Estimated by a model fitted to DFT

Crystal & Theory & Remark & Work of separation [J/m²] \\
\hline
P-3m1 ZrTe2(0001) on P63/mmc MoTe2(0001) & ML-estimated r²SCAN+rVV10 & this method failed a lab check: work of separation & 0.29 \\
MgAg(100)/ZrN(100) junction & ML-estimated r²SCAN+rVV10 & - & 2.16 \\
Fm-3m Ir(111) on Fdd2 PdF4(100) & ML-estimated r²SCAN+rVV10 & this method failed a lab check: work of separation & 3.22 \\
Fm-3m K2Te(110) on Pnma LaLuO3(100) & ML-estimated r²SCAN+rVV10 & - & 0.89 \\
Ca-terminated CaTiO$_{3}$(010) with a Sr(001) overlayer & ML-estimated r²SCAN+rVV10 & this method failed a lab check: a work of adhesion's change between two substrates & 0.72 \\
hexagonal C(0001)/AlB2-type YSi$_{2}$(10$\bar{1}$1) junction & ML-estimated r²SCAN+rVV10 & - & 0.22 \\
Pm-3m FeCo(110) on R-3m NaLuS2(10-14) & ML-estimated r²SCAN+rVV10 & this method failed a lab check: work of separation & 1.48 \\
Zn(0001)/BeO$_{2}$H$_{2}$(001) junction & ML-estimated r²SCAN+rVV10 & this method failed a lab check: work of separation & 0.31 \\
Nb$_{4}$O$_{5}$(100)/RuO$_{2}$(110) junction & ML-estimated r²SCAN+rVV10 & - & 5 \\
cubic La$_{2}$O$_{3}$(110)/Li$_{2}$S(110) junction & ML-estimated r²SCAN+rVV10 & - & 1.14 \\
I4/m Ti5Se4(100) on I41md TaAs(001) & ML-estimated r²SCAN+rVV10 & - & 1.92 \\
WO$_{3}$(010) with an Au(001) overlayer & ML-estimated r²SCAN+rVV10 & this method failed a lab check: a work of adhesion's change between two substrates & 0.42 \\
Nb(100)/PtF$_{4}$(010) junction & ML-estimated r²SCAN+rVV10 & this method failed a lab check: work of separation & 6.05 \\
ZnTiO$_{3}$(10$\bar{1}$4)/B$_{6}$As(10$\bar{1}$1) junction & ML-estimated r²SCAN+rVV10 & - & 2.19 \\
TiC(100)/PrOI(001) junction & ML-estimated r²SCAN+rVV10 & this method failed a lab check: work of separation & 0.27 \\
SiC$_{2}$N$_{4}$(111)/PtF$_{4}$(010) junction & ML-estimated r²SCAN+rVV10 & - & 1.23 \\
CuGaS$_{2}$(110)/Rh$_{2}$S$_{3}$(010) junction & ML-estimated r²SCAN+rVV10 & - & 0.7 \\
LaMg$_{2}$(110)/V(100) junction & ML-estimated r²SCAN+rVV10 & - & 2.54 \\
ZrSi$_{2}$(010)/Ni$_{2}$In$_{3}$(0001) junction & ML-estimated r²SCAN+rVV10 & - & 2.61 \\
Th(111)/YPt$_{2}$(111) junction & ML-estimated r²SCAN+rVV10 & - & 3.7 \\
tetragonal MoO$_{2}$(101)/Mg(10$\bar{1}$1) junction & ML-estimated r²SCAN+rVV10 & - & 2.06 \\
TiSb$_{2}$(112)/LaRh$_{2}$(111) junction & ML-estimated r²SCAN+rVV10 & - & 2.97 \\
Cmcm Sr3Sn2O7(100) on Pm-3m PbTiO3(110) & ML-estimated r²SCAN+rVV10 & - & 0.95 \\
Pt$_{3}$Ge$_{2}$(001)/ScRh$_{3}$(100) junction & ML-estimated r²SCAN+rVV10 & - & 3.62 \\